Formula; Functional; Remark; Estimated Tauc gap [eV]
a-La2O3-HfO2-ZrO2 (molar ratio 39.9:36.4:23.8); ML-r²SCAN with HSE06's shift; "a learned potential made the glass; this method failed a lab check"; 5.27
a-In2O3-Ga2O3-SnO2-SiO2 (molar ratio 22.3:21.6:40.3:15.8); ML-r²SCAN with HSE06's shift; "a learned potential made the glass; this method failed a lab check"; 2.69
amorphous Ti52Zr41Ba7 oxide; ML-r²SCAN with HSE06's shift; "a learned potential made the glass; this method failed a lab check"; 4.27
a-S55Zn32Si13; ML-r²SCAN with HSE06's shift; "a learned potential made the glass; this method failed a lab check"; 2.98
amorphous Sn81Al7As6Zn6 oxide; ML-r²SCAN with HSE06's shift; "a learned potential made the glass; this method failed a lab check"; 2.34
amorphous Hf57Al39Nb4 oxide; ML-r²SCAN with HSE06's shift; "a learned potential made the glass; this method failed a lab check"; 4.74
a-Se57Te34As9; ML-r²SCAN with HSE06's shift; "a learned potential made the glass; this method failed a lab check"; 0.87
a-Y2O3-TiO2 (33.3 mol% TiO2, balance Y2O3); ML-r²SCAN with HSE06's shift; "a learned potential made the glass; this method failed a lab check"; 4.59
amorphous Sb6Si84S10; ML-r²SCAN with HSE06's shift; "a learned potential made the glass; this method failed a lab check"; 1.20
a-P36S33Te31; ML-r²SCAN with HSE06's shift; "a learned potential made the glass; this method failed a lab check"; 1.01
a-TiO2-Ta2O5-HfO2 (molar ratio 52.8:25.8:21.4); ML-r²SCAN with HSE06's shift; "a learned potential made the glass; this method failed a lab check"; 4.27
a-PbO-ZrO2-SiO2-GeO2 (molar ratio 39:35:18:8); ML-r²SCAN with HSE06's shift; "a learned potential made the glass; this method failed a lab check"; 3.77
amorphous Ge43In5Te52; ML-r²SCAN with HSE06's shift; "a learned potential made the glass; this method failed a lab check"; 0.37
amorphous Zr54Al20Y17Pb9 oxide; ML-r²SCAN with HSE06's shift; "a learned potential made the glass; this method failed a lab check"; 4.59
amorphous Si73Zr27 oxynitride with 15% N; ML-r²SCAN with HSE06's shift; "a learned potential made the glass; this method failed a lab check"; 4.65
amorphous Ge58Te42; ML-r²SCAN with HSE06's shift; "a learned potential made the glass; this method failed a lab check"; 0.34